Machine-learning estimates for possibly hypothetical materials (not simulated directly):

TbNaRb2Cl6 (space group Fm-3m) was studied in ML-r2SCAN and r2SCAN+rVV10, where its ion-clamped dielectric constant equals 2.61.